| Compound | Space group | Case | Method | Mean tensile surface stress (τ11 + τ22)/2 [N/m] |
|---|---|---|---|---|
| FeNi2Si | Fm-3m | (110) slab | ML-r²SCAN | 3.66 |